ML-HSE06+SOC predicts that MgS/AlAs0.3125P0.6875 on In0.25Al0.25Ga0.5As0.3125P0.6875(001) (remark: this method failed a lab check) has a band offset CBM(AlAs0.3125P0.6875) − CBM(MgS) of -0.53 eV.
ML-HSE06+SOC gives the interface of Si1−xGex (x = 0.25) with Si1−xGex (x = 0.125), strained to Si (110) (remark: this method failed a lab check) a band offset CBM(Si0.875Ge0.125) − CBM(Si0.75Ge0.25) of -0.03 eV.